Machine-learning estimates, not calculations

zinc-blende GaP (F-43m), In on Ga's site next to Mo on Ga's site by ML-estimated DFT-HSE06 => binding energy E$_{b}$ ($\mathrm{In_{Ga}}^{0}$ + $\mathrm{Mo_{Ga}}^{+1}$ -> ($\mathrm{In_{Ga}}$–$\mathrm{Mo_{Ga}}$)$^{+1}$, energy cost of separating the pair) 0.09 eV